crystal  theory  remark  refractive index at 633 nm
a-HfO₂–MgO–Bi₂O₃ (45 mol% HfO₂, 36.7 mol% MgO, 18.3 mol% Bi₂O₃)  ML-r2SCAN with HSE06's shift  a learned potential made the glass; this method failed a lab check  2.145
a-Co₆₁B₂₇H₁₂ (at.%, 2.203 g/cc)  ML-r2SCAN with HSE06's shift  a learned potential made the glass; this method failed a lab check  2.406
amorphous In39Zn26Co18Sn17 oxide  ML-r2SCAN with HSE06's shift  a learned potential made the glass; this method failed a lab check  2.096
amorphous Sr60Hf40 oxide  ML-r2SCAN with HSE06's shift  a learned potential made the glass; this method failed a lab check  1.887
a-Hf₀.₈₂Si₀.₁₈O₁.₅₆N₀.₃  ML-r2SCAN with HSE06's shift  a learned potential made the glass; this method failed a lab check  2.110
a-Hf₀.₆₄Si₀.₃₆O₁.₆₉N₀.₂₁  ML-r2SCAN with HSE06's shift  a learned potential made the glass; this method failed a lab check  1.957
a-ZrO₂–BaO–SiO₂ (39 mol% ZrO₂, 31 mol% BaO, 30 mol% SiO₂)  ML-r2SCAN with HSE06's shift  a learned potential made the glass; this method failed a lab check  1.839
amorphous W90C10 oxide  ML-r2SCAN with HSE06's shift  a learned potential made the glass; this method failed a lab check  1.902
a-Mo₁₅B₂₀N₁₉H₄₆ (at.%, 2.002 g/cc)  ML-r2SCAN with HSE06's shift  a learned potential made the glass; this method failed a lab check  2.353
a-Zr₀.₇₉Mg₀.₂₁O₀.₉₃N₀.₅₇  ML-r2SCAN with HSE06's shift  a learned potential made the glass; this method failed a lab check  2.425
amorphous Mo96Mg4 oxide  ML-r2SCAN with HSE06's shift  a learned potential made the glass; this method failed a lab check  1.964
a-Hf₀.₇₅Si₀.₁₇Y₀.₀₈O₀.₇₈N₀.₇₈  ML-r2SCAN with HSE06's shift  a learned potential made the glass; this method failed a lab check  2.354